Surrogate-model predictions

crystal; symmetry; case; method; result
monoclinic zirconium(IV) oxide; P21/c, no. 14; complex formed by Zr-site Ca and Zr-site Ba; ML-predicted HSE; E_bind ((Ba_{Zr}–Ca_{Zr}) (q = 0) formed from Ba_{Zr} (q = 0) + Ca_{Zr} (q = 0), > 0 is attractive) 1.46 eV
zircon-type hafnium(IV) silicate; -; complex formed by the Be interstitial and Hf-site Ga; surrogate HSE; E_bind ((Ga_{Hf}–Be_{i}) (q = +1) formed from Ga_{Hf} (q = -1) + Be_{i} (q = +2), > 0 is attractive) 1.78 eV